Machine-learning estimates, not calculations

compound, symmetry, system, theory, remark, transition level above valence band (+2/0) [eV]
4H-SiC, P6₃mc, interstitial hydrogen next to interstitial potassium (Hᵢ–Kᵢ), surrogate HSE06, shallow levels aren't counted, 1.33